# Estimates from a network trained on simulations for materials that may not exist (not simulated directly)

With ML-r2SCAN, we obtain for Zn2MoO4(PoO3) [P21] an average LO phonon energy of 48 meV.